Machine-learning estimates, not calculations

We ran estimated r²SCAN+rVV10 on Fm-3m CoSi2(110) on C2/c LuNbO4(010) (remark: this method failed a lab check: work of separation) and found that its W_sep is 0.67 J/m2.
We ran estimated r²SCAN+rVV10 on Fm-3m Na2O(110) on Cmcm AgCuS(010) and found that its W_sep is 0.62 J/m2.
We ran estimated r²SCAN+rVV10 on Ag(001) on LiYF4(112) (scheelite structure) (remark: this method failed a lab check: a work of adhesion's change between two substrates) and found that its W_sep is 0.38 J/m2.
When Fm3̄m KCl(110) covered by P6₃/mmc Ti(0001) is calculated with estimated r²SCAN+rVV10 (remark: this method failed a lab check: work of separation), the W_sep is 0.61 J/m2.
When R3̄m La₂GeI₂(0001) covered by R3̄m Sr₂NBr(101̄4) is calculated with estimated r²SCAN+rVV10, the W_sep is 0.36 J/m2.
When V(110) on BaO(110) (rock salt structure) is calculated with estimated r²SCAN+rVV10 (remark: this method failed a lab check: a work of adhesion's change between two substrates), the W_sep is 1.84 J/m2.
We ran estimated r²SCAN+rVV10 on I4₁/a CaWO₄(001) covered by P6₃/mmc Nb₂GaC(0001) (remark: this method failed a lab check: work of separation) and found that its W_sep is 2.21 J/m2.
We ran estimated r²SCAN+rVV10 on Pca21 ZrO2(100) on P2/c InTaO4(010) and found that its W_sep is 2.52 J/m2.
When Pm3̄m LaZn(111) covered by Pm3̄m LaCd(111) is calculated with estimated r²SCAN+rVV10, the W_sep is 2.22 J/m2.
When Fd3̄m SrPd₂(100) covered by I4/mcm TiSb₂(101) is calculated with estimated r²SCAN+rVV10, the W_sep is 2.12 J/m2.
We ran estimated r²SCAN+rVV10 on Pm-3m TiIr3(100) on P6/mmm LaZn5(0001) and found that its W_sep is 4.59 J/m2.
When YAlO₃(010) with a K(110) overlayer is calculated with estimated r²SCAN+rVV10 (remark: this method failed a lab check: a work of adhesion's change between two substrates), the W_sep is 1.48 J/m2.
We ran estimated r²SCAN+rVV10 on Pm3̄m ScF₃(110) covered by P4/mbm V₃B₂(201) (remark: this method failed a lab check: work of separation) and found that its W_sep is 1.43 J/m2.
When Pm3̄m ThRh₃(100) covered by P6/mmm TaB₂(0001) is calculated with estimated r²SCAN+rVV10, the W_sep is 5.99 J/m2.
When P6₃/mmc CaIn₂P₂(101̄0) covered by Pnma PtSi(101) is calculated with estimated r²SCAN+rVV10 (remark: this method failed a lab check: work of separation), the W_sep is 1.05 J/m2.
When I4/mcm W₂B(101) covered by P6₃/mmc MnAs(101̄0) is calculated with estimated r²SCAN+rVV10, the W_sep is 2.97 J/m2.
When Ta-terminated tungsten carbide-structured TaN(101̄2) with a Rh(111) overlayer is calculated with estimated r²SCAN+rVV10 (remark: this method has passed no lab check, and failed one on pairs that react), the W_sep is 5.22 J/m2.
We ran estimated r²SCAN+rVV10 on Cmc2₁ MoP₂(010) covered by P6₃/mmc Ru(101̄1) and found that its W_sep is 3.73 J/m2.
When P3̄m1 SrMg₂Sb₂(101̄1) covered by P6₃/mmc Sr(0001) is calculated with estimated r²SCAN+rVV10 (remark: this method failed a lab check: work of separation), the W_sep is 0.73 J/m2.
When rutile-structured GeO₂(101) with an In(101) overlayer is calculated with estimated r²SCAN+rVV10 (remark: this method failed a lab check: a work of adhesion's change between two substrates), the W_sep is 1.26 J/m2.
We ran estimated r²SCAN+rVV10 on P3̄m1 Pr₂O₂Se(0001) covered by Fd3̄m Ca₂Nb₂O₇(110) and found that its W_sep is 0.91 J/m2.
When Pnma YCuS₂(001) covered by P6̄m2 MoC(101̄0) is calculated with estimated r²SCAN+rVV10 (remark: this method failed a lab check: work of separation), the W_sep is 0.92 J/m2.
We ran estimated r²SCAN+rVV10 on Cmcm LaRh(010) on Fm-3m Cu(110) and found that its W_sep is 2.29 J/m2.
We ran estimated r²SCAN+rVV10 on Fm3̄m Rb₂O(110) covered by Fm3̄m Rh₂P(111) (remark: this method failed a lab check: work of separation) and found that its W_sep is 1.13 J/m2.